Estimates, from a fitted model

Columns: ML-estimated nanoindentation hardness [HV]; ML-estimated average volume per atom [Å³]; ML-estimated incompressibility [GPa]; ML-estimated Young modulus [gigapascals]; ML-estimated melting point [K]
Al13N2 = 446 15.93 91 120 1000
Na2HgS2 = 81 23.7 26.2 34 930
K6NaP2IO8 = 153 18.39 35.4 42 1200
Mg5N2 = 427 15.59 74 100 1300
La4GeRu = 290 29.6 48.2 54 1200
LaSi6 = 769 20.0 92 120 1300
Fe3Bi3Sb2Te4 = 176 25.7 41.7 59 950
V0.71Zr0.29B2 = 2769 8.49 241 549 3100
Lu3Al5As2S17 = 288 22.1 41.7 56 1200
Zr2Al0.66Bi0.34Si = 929 19.36 121 190 2100
Ti0.9947Cr0.0203Se2 = 144 21.7 37.6 55 1400
MgS3Sn = 234 21.1 59 76 1200
Si2Pd = 828 15.36 139 130 1200
ScC2 = 799 11.40 125 150 2300
AlYMo = 595 20.0 106 130 1700
In0.95Bi0.05 = 53 26.9 40.9 23 390
Ti0.9Zr0.1B2 = 2648 8.79 248 558 3300
V4CN2 = 1405 9.77 280 380 2400
O0.1S2.56Rh5B2 = 662 13.05 176 150 1400
Nb5Ga7Sn = 569 16.76 141 200 1600
CeOs2 = 657 18.58 194 140 2100
Nb2AlB (P63/mmc, No. 194) = 901 14.53 181 290 2200
GdSc2BPd5 = 498 16.10 140 130 1600
Nb7Ni6 = 1040 14.36 208 240 1700
CTa0.47W0.53 (Fm-3m, No. 225) = 1611 10.59 360 490 3200
LaAlMo2C2 = 664 15.14 156 230 2000
TaNbMoCr = 590 15.96 216 190 2300
Ir0.6Rh0.4 = 160 13.95 317 470 2300
Ta5GeIr2 = 1166 16.49 258 290 2400
Ag3BS3 = 132 18.95 34.9 23 870
CuRe2 (P63/mmc, No. 194) = 629 13.94 273 340 2100
Ta0.5V0.5C = 3268 10.14 310 490 3300